Predictions of a model fitted to DFT for possibly hypothetical materials (not simulated directly).

Q: What does ML-r2SCAN with HSE06 band edges give for magnesium incorporated on the copper sublattice in copper(I) sulfide (P4₃2₁2, tetragonal) (under the most favorable growth conditions for the defect) (remark: further charges may be stable)?
A: The defect formation energy at the valence band maximum (q = 0) is 2.18 eV.

Task: estimate the ML-r2SCAN result for Rb₃MoN₃ (Cmcm, orthorhombic).
Answer: highest long-wavelength LO phonon frequency ωLO 924 cm⁻¹

Task: estimate the ML-r2SCAN result for Fe2Se3S (Pm).
Answer: binding energy of the electron polaron 17 meV

Q: What does ML-r2SCAN+U give for NiMn(BO₃)₂ (R-3, rhombohedral)?
A: The effective mass of holes in the a–b plane is 2.43 m₀.

Task: estimate the ML-r2SCAN+U result for Pr₄V₅Si₄O₂₂ (P-1, triclinic) (remark: 4f levels left out).
Answer: hydrostatic pressure coefficient of the energy gap -7 meV/GPa

Task: estimate the ML-r2SCAN result for Cu₂AuAlS₄ (I-42m, tetragonal).
Answer: degree of transport spin polarisation 2 %

Q: What does ML-HSE06 give for Na₃AgV₂Te₄ (C2/m, monoclinic)?
A: The predicted minimum direct band gap is 1.63 eV.

Q: What does ML-r2SCAN give for ordered Na₀.₅Li₀.₅PO₃ (P2₁, monoclinic)?
A: The E(VB) − E(VB−1) is 0.001 eV.

Q: What does ML-r2SCAN give for Sc₃Ni₂Pt (P-4, tetragonal)?
A: The R(550 nm) is 40.3 %.

Q: What does ML-r2SCAN give for TaV3Mo8 (Immm)?
A: The 700–1350 nm absorption cross section per volume of a sphere in water in the small-particle limit is 3.73 μm²/μm³.

Task: estimate the ML-r2SCAN+rVV10 result for C₈H₁₁ClN₄S (P-1, triclinic).
Answer: E(VB) − E(VB−1) 0.036 eV

Q: What does ML-r2SCAN give for Sr₃B₆O₁₁Cl₂ (P2₁, monoclinic)?
A: The thin-film piezo coefficient e31f (max.) is 0.333 C/m².